# Predictions of a model fitted to DFT for known or invented materials (not simulated directly)

compound; symmetry; functional; r²SCAN orientation-averaged coefficient of linear thermal expansion at 300 K [×10⁻⁶ K⁻¹]
Ti2Co2SnTe; P-4m2; ML-r2SCAN+rVV10, quasi-harmonic to first order; 7.7
TaNi3Ge2; C2/m; ML-r2SCAN, quasi-harmonic to first order; 9.9
Zn2InAg2Sn2S5; P-6m2; ML-r2SCAN, quasi-harmonic to first order; 13.8
Tb4Sb3; I-43d; ML-r2SCAN, quasi-harmonic to first order; 12.6